Task: estimate the ML-r²SCAN result for Ru2NiFe [P4/mmm].
Answer: degree of spin polarisation at the Fermi energy 0 %

Task: estimate the ML-r²SCAN result for Rh8Pt5PdIr5 [Imma].
Answer: degree of spin polarisation at the Fermi energy 3 %